ML estimates for known or invented materials (not calculations)

Calculations on the interface of Si0.65625Ge0.3125Sn0.03125 with Si0.15625Ge0.84375 (substrate: Ge(110)) with ML-HSE06 + spin-orbit coupling (remark: this method failed a lab check) yield a barrier height for holes going from Si0.65625Ge0.3125Sn0.03125 to Si0.15625Ge0.84375 of -0.27 eV. With ML-HSE06 + spin-orbit coupling, we obtain for the interface of In0.625Al0.375As0.5P0.5 with In0.5Al0.5As (substrate: InP(110)) (remark: this method failed a lab check) a barrier height for holes going from In0.625Al0.375As0.5P0.5 to In0.5Al0.5As of -0.10 eV. With ML-HSE06 + spin-orbit coupling, we obtain for the interface of GaAs0.3125Sb0.6875 with In0.875Al0.125P (substrate: InAs0.0625P0.9375(001)) (remark: this method failed a lab check) a barrier height for holes going from GaAs0.3125Sb0.6875 to In0.875Al0.125P of 1.02 eV. With ML-HSE06 + spin-orbit coupling, we obtain for the interface of GaAs0.3125P0.6875 with In0.0625Al0.3125Ga0.625P (substrate: GaAs(001)) (remark: this method failed a lab check) a barrier height for holes going from GaAs0.3125P0.6875 to In0.0625Al0.3125Ga0.625P of 0.31 eV.